Task: estimate the ML-r²SCAN result for Sr2B3Cr (#11).
Answer: ħω_p 1.8 eV

Task: estimate the ML-r²SCAN result for Al8C2N3 (C2/m).
Answer: bulk modulus K 151 GPa

Task: estimate the ML-r²SCAN+rVV10 with HSE06 band edges result for monolayer α-In2Se3 (tetrahedral In down) on Sn(100) (remark: this method failed a lab check).
Answer: ΦBn 0.3 eV

Q: What does ML-r²SCAN, from the Fermi surface give for LiZr16B8N18 (#47)?
A: The directionally averaged Drude plasma energy is 3.7 eV.

Task: estimate the ML-r²SCAN and r²SCAN+rVV10 result for Li3PaTe4 (#13).
Answer: ion-clamped dielectric constant 9

Task: estimate the ML-r²SCAN+rVV10 result for P2SeS2 in bilayer form (remark: this method failed a lab check).
Answer: energy per unit area required to separate the layers 0.25 J/m²

Task: estimate the ML-r²SCAN result for Ca3ZnO4 (I-43m) (at 300 K).
Answer: κL (isotopically pure) 4 W m⁻¹ K⁻¹

Q: What does an ML model of a dielectric-dependent hybrid+SOC give for the β-Al0.25In0.25Ga1.5O3–β-Al0.75Ga1.25O3 heterointerface on a (001) β-Al0.75Ga1.25O3 substrate (remark: this method failed a lab check)?
A: The ΔEc (β-Al0.75Ga1.25O3 relative to β-Al0.25In0.25Ga1.5O3) is 0.7 eV.

Q: What does ML-HSE give for ZrAgIrAl (#216)?
A: The estimated band-gap energy is 0.0 eV.

Task: estimate the ML-r²SCAN and r²SCAN+rVV10 result for Sr4BiAsO (#107).
Answer: ion-clamped dielectric constant 7.3

Q: What does ML-r²SCAN+rVV10 give for a neutral Te vacancy in MgZn2Te3 (Cc) (Te-rich)?
A: The defect formation energy is 3.6 eV.

Q: What does ML-r²SCAN+rVV10 give for the (11-20) surface of Fe5Ge (P-3m1)?
A: The E_surf is 2.4 J/m².

Q: What does ML-r²SCAN with HSE06 band edges give for a WC/AlGaN2(000-1) Schottky contact (remark: this method failed a lab check)?
A: The ΦBn is 1.5 eV.

Task: estimate the ML-r²SCAN result for MoCrSb4 (#123).
Answer: modulus of rigidity (G) 54 GPa

Q: What does ML-r²SCAN+rVV10 give for Na4Ca6S3O17 (#137)?
A: The modulus of rigidity (G) is 49 GPa.

Task: estimate the ML-BEEF-vdW, on RPBE's structures result for the (111) surface plane of Mn2FeCo (#129).
Answer: energy of adsorption Ead of hydrogen at the BEEF-vdW level -0.6 eV

Q: What does ML-r²SCAN+rVV10 give for Rb11Li5MgSb2Te6 (#143)?
A: The modulus of rigidity (G) is 9 GPa.

Task: estimate the ML-r²SCAN with HSE06 band edges result for a TiSb2/SiGe(100) Schottky contact (remark: this method failed a lab check).
Answer: ΦBn 0.6 eV

Task: estimate the ML-r²SCANh result for BeB2ON2 (#156).
Answer: ion-clamped dielectric constant 4.0

Task: estimate the ML-r²SCAN result for Y2MgZn4Ge3 (#115).
Answer: ħω_p 3.3 eV

Task: estimate the ML-r²SCAN+rVV10 result for a La2O2S(0001) (P-3m1)/Mg2Sn(110) (Fm-3m) stack (remark: this method failed a lab check).
Answer: work per unit area to separate the interface into two free surfaces 0.8 J/m²

Q: What does ML-HSE give for interstitial H in Y3Au3Sb4 (I-43d) (remark: further charges may be stable)?
A: The charge-state transition level (+1/0) referenced to the VBM is 0.9 eV.

Q: What does ML-r²SCAN+rVV10 with HSE06 band edges give for Nb(110) on HfGeO4(001) (scheelite structure)?
A: The ΦBn is 1.8 eV.

Q: What does ML-HSE06+SOC give for the In0.875Ga0.125As–Zn0.375Cd0.1875Mg0.4375Se heterointerface on a (001) GaAs substrate (remark: this method failed a lab check)?
A: The ΔEc (Zn0.375Cd0.1875Mg0.4375Se relative to In0.875Ga0.125As) is 0.7 eV.